Machine-learned estimates follow: all values approximate what the named method would give, and none is a calculation or measurement. Some random noise has been added.

The short answer is that the ML-estimated r2SCAN work of separation after relaxation for a layer of Ru(0001) on a substrate of B-type pentoxide-type Ta2O5(100) with 2.5e14 atoms/cm² of Si sandwiched between them (remark: not checked against measurements) is 0.5 J/m².
We consider the Cd(0001)/B-ended aluminium diboride-type ZrB2(0001) boundary decorated with H at a coverage of 3/4 ML (remark: this method has passed no lab check, and failed one on pairs that react), for which the ML-estimated r2SCAN+rVV10 interfacial work of separation is 0.65 J/m².
Evaluating the work of separation after relaxation for the Al(001)/Mg-ended cubic perovskite-type KMgF3(001) interface after the addition of P at 12.7 atoms per nm² (remark: not checked against measurements) with ML-estimated r2SCAN gives 0.2 J/m².
The ML-estimated r2SCAN+rVV10 value of the film-substrate work of separation (including relaxation, with the impurity remaining on the surface where it is more stable) for a layer of Au(111) on a substrate of NaF(001) (rock salt structure) with 9.6 atoms/nm² of F sandwiched between them (remark: this method failed a lab check: a work of adhesion's change between two substrates) is 0.67 J/m2.
The ML-estimated r2SCAN work of separation for the CuZn(110)-on-CoSi2(111) (fluorite structure) interface carrying 5.1 atoms of Cl per square nanometre (remark: not checked against measurements) is 0.28 J/m².
The value we adopt for the ML-estimated r2SCAN work of adhesion (energy per area to part the interface into relaxed surfaces, leaving the impurity where the energy is lower) of Pt(111) in contact with GeO2(101) (rutile structure) across an interface containing Si impurities at 5.4e14 cm⁻² (remark: not checked against measurements) is 1.5 J/m².
The value we adopt for the ML-estimated r2SCAN relaxed film-substrate work of separation of Ru(0001) in contact with SrO(001) (rock salt structure) across an interface containing 1.1e15 atoms/cm² of Cl (remark: not checked against measurements) is about 0.40 J/m2.
Evaluating the relaxed separation work for the TiN(001)/Hf-ended SrHfO3(101) (orthorhombic perovskite structure) junction incorporating 9.0 P atoms per square nanometre (remark: not checked against measurements) with ML-estimated r2SCAN gives about 0.42 J/m2.
The ML-estimated r2SCAN+rVV10 work of separation for TiAl(101) bonded to tetragonal zirconia-type HfO2(001) with Mn at 5.2 atoms per nm² in between (remark: this method failed a lab check: a work of adhesion's change between two substrates) is 1.61 J/m2.
Our ML-estimated r2SCAN estimate of the separation energy per unit area (after relaxation, impurity kept on the side that minimizes the energy) for a film of Cr(110) on MgO(110) (rock salt structure) with B impurities at 2.7e14 cm⁻² at the interface (remark: not checked against measurements) is 2.4 J/m2.
ML-estimated r2SCAN+rVV10 puts the work of separation after relaxation for Ti(0001) deposited over B impurities at 1.2e15 cm⁻² on TeO2(101) (paratellurite structure) (remark: this method failed a lab check: a work of adhesion's change between two substrates) at 3.1 J/m².
